Machine-learning estimates, not calculations

At the estimated HSE06 level, the Li–O complex (Li_i–O_i) in orthorhombic HfO2 (Pca2_1, #29) (remark: shallow levels aren't counted) shows a (1+/1−) transition level above the valence band of 2.06 eV.